Machine-learning estimates, not calculations

Formula, Symmetry, Case, Method, Remark, Result
zinc-blende GaAs, F-43m, interstitial O atom adjacent to O occupying one As site, ML-predicted HSE06, shallow levels aren't counted, +1/-1 transition level relative to the CBM (downward) 0.4 eV
α-quartz SiO2, -, N in place of one O atom paired with a Zn atom occupying a Si site, ML-HSE06, shallow levels aren't counted, +1/0 level below the conduction band minimum 5.88 eV
monoclinic ZrO2, P21/c, C_Zr-V_Zr complex, surrogate HSE06, shallow levels aren't counted, -2/-4 thermodynamic level below the CBM 3.28 eV
HfZrO4, Pc, "Se on the O site beside a Cd atom occupying a Hf site, an ordered alloy", ML-HSE06, shallow levels aren't counted, +2/0 level below the conduction band minimum 3.83 eV
monoclinic HfO2, -, nearest-neighbour configuration of substitutional Li on the Hf site and a single O vacancy, ML-estimated HSE06, shallow levels aren't counted, transition level below conduction band (+1/-1) 4.37 eV
rhombohedral LaAlO3, R-3c, empty La lattice site and a vacancy left by a missing La atom side by side, estimated HSE06, shallow levels aren't counted, E_C − ε(-5/-6) 3.74 eV
zircon-type ZrSiO4, -, cadmium on the silicon site paired with yttrium substituting for zirconium, ML-predicted HSE06, shallow levels aren't counted, -1/-2 level below the conduction band minimum 4.76 eV
4H-SiC, -, Na on C's site next to interstitial Cu, ML-estimated HSE06, shallow levels aren't counted, energy of the +3/+2 transition below the conduction band bottom 2.85 eV
α-Al2O3, -, Fe on the Al sublattice adjacent to Zn on the Al sublattice, ML-predicted HSE06, shallow levels aren't counted, -1/-2 thermodynamic level below the CBM 3.33 eV
rutile SnO2, -, nearest-neighbor pair of Te on the O site and substitutional Sc on the Sn sublattice, ML-predicted HSE06, shallow levels aren't counted, 0/-1 thermodynamic level below the CBM 1.01 eV
wurtzite AlN, -, Te on the N site beside C at a N site, estimated HSE06, shallow levels aren't counted, charge transition level (+1/0) below the conduction band minimum 3.9 eV
silicon, -, nearest-neighbor pair of Se at a Si site and Ag at a Si site, surrogate HSE06, shallow levels aren't counted, transition level below conduction band (+1/0) 0.72 eV
c-BN, -, single Na atom replacing B and substitutional Mg on the B site side by side, ML-estimated HSE06, shallow levels aren't counted, depth of the 0/-1 level below the CBM 4.56 eV